According to ML-DFT-r2SCAN, CaNiNbGa2 [Cmmm] has a shear modulus μ of 46.5 GPa.